ML estimates (not first-principles results):

compound	symmetry	case	functional	remark	result
VZr2S6	C2/m	S hopping between interstitial positions, path: the easiest	ML-r2SCAN+rVV10 on a learned potential's paths	-	diffusion barrier 0.58 eV
La3In/CdZnTe2 (001) Schottky contact	-	-	ML-r2SCAN with HSE06 band edges	this method failed a lab check	n-type Schottky barrier 0.02 eV
ScPdSO6	P42nm	-	ML-DFT-HSE06	-	predicted energy band gap 1.48 eV
Ir6ZrSc5	Immm	-	ML-DFT-r2SCAN	-	formation enthalpy -1.08 eV/atom
Zn3Zr2TiN6	Pna21	-	ML-DFT-r2SCAN	-	ε∞ 7.06
Mo2B on AlP(110)	-	-	ML-r2SCAN with HSE06 band edges	this method failed a lab check	n-type Schottky barrier 0.60 eV
CsAlSe2O8	P-3m1	-	ML-r2SCAN+U	-	hole effective mass 3.9 m_e
antimony (Sb)	R-3m	Sn at infinite dilution	ML-r2SCAN+rVV10	-	solution enthalpy referenced to the pure solute element 0.05 eV
AlCdCaNaS4	Pc	(010) surface	ML-DFT-PBEsol	-	ionization energy 5.62 eV
BeHfAs2O8	P21/m	-	ML-DFT-HSE06	-	ε∞ 3.07
Ba3Ti/a-ZrO2 stack	-	-	ML-DFT-r2SCAN	a learned potential made the glass; this method failed a lab check	effective work function (EWF) 3.55 eV
WNi4/GaAs (100) Schottky contact	-	-	ML-r2SCAN with HSE06 band edges	this method failed a lab check	n-type Schottky barrier 0.74 eV
Pa3SrInSnO6	C2	-	ML-HSEsol	-	formation enthalpy -2.76 eV/atom
HgMgLaCaO8	Cm	-	ML-DFT-r2SCAN	-	ε∞ 5.30
PdCo	Pmma	(101) surface	ML-DFT-r2SCAN	-	surface formation energy 1.82 J/m2
amorphous Si82Sr11La7 oxynitride with 28% N	-	-	an ML model of a learned potential	-	mass density 3.09 g cm⁻³
amorphous As25Se26Te49	-	-	ML-r2SCAN with HSE06's shift	a learned potential made the glass; this method failed a lab check	predicted Eg (Tauc) 0.82 eV
Fm-3m CaO(100) on Fm-3m NaF(100), fit 2	-	-	ML-r2SCAN+rVV10 with HSE06 band edges	-	VBO (film − the substrate) 3.50 eV
Nb3Mn/a-HfSiO4 stack	-	-	ML-DFT-r2SCAN	a learned potential made the glass; this method failed a lab check	effective work function (EWF) 4.05 eV
β-(AlxGa1−x)2O3 (x = 0.125)–β-Al0.25In0.5Ga1.25O3 heterointerface, pseudomorphic on β-Al0.5In0.5GaO3(010)	-	-	an ML model of a dielectric-dependent hybrid + spin-orbit coupling	this method failed a lab check	CBO (second layer − the first layer) -0.39 eV
t-ZrO2 (001) on top of rhombohedral BaTiO3 (11-20)	-	-	ML-r2SCAN+rVV10	this method failed a lab check	work of separation 1.79 J/m2
largely disordered NiZr on amorphous HfO2	-	-	ML-DFT-r2SCAN	a learned potential made the glass; this method failed a lab check	effective work function (EWF) 3.61 eV
Mn5Rh4Co4Sn	P4/nmm	-	ML-DFT-r2SCAN	-	G-modulus 91 GPa
non-crystalline (Nb2O5)0.509(La2O3)0.277(TiO2)0.214	-	-	ML-DFT-r2SCAN	a learned potential made the glass	static dielectric constant 23.5